These calculated values have been blurred a little, so none is exact.

If you need the unrelaxed work of separation for monolayer Bi2Se3 on Pt(110) (remark: the sheet didn't stay whole), approximate r2SCAN+rVV10 gives 3.03 J/m².
The approximate r2SCAN (VASP, relaxed) data give the segregation energy from the bulk for the Se-on-Si substitution with 5 Ti and 2 Si neighbours in the film of the a-Ti<sub>0.50</sub>Si<sub>0.50</sub>-on-Si contact (site 4, sample 10) as about -1.94 eV.
Entry for tin incorporated on the hafnium sublattice neighboring an interstitial nitrogen atom (Sn<sub>Hf</sub>–N<sub>i</sub>) in monoclinic HfO<sub>2</sub> (P2<sub>1</sub>/c): approximate HSE06 metastable transition level below conduction band (+4/+3) = about 5.31 eV.
Modelling Si<sub>2</sub>CN<sub>4</sub>(100) deposited on RbErO<sub>2</sub>(10-14) (remark: 4f levels left out) with approximate r2SCAN+rVV10 with HSE06 band edges, one finds that the conduction offset (film less substrate) is 0.11 eV.
The approximate PBE0 prediction for the binding energy (positive if they attract) (C_N(-1) + O_i(-2) → C_N–O_i(-3)) of carbon incorporated on the nitrogen sublattice neighboring an interstitial oxygen atom (C<sub>N</sub>–O<sub>i</sub>) in beta-Si<sub>3</sub>N<sub>4</sub> (remark: the host may rearrange around C_N–O_i(-3); the host may rearrange around O_i(-2)) is about -0.9 eV.
The approximate r2SCAN with HSE06 band edges functional places the electron barrier for ZrAs deposited on 6H-SiC(0001) (remark: this method failed its lab check) at 0.96 eV.
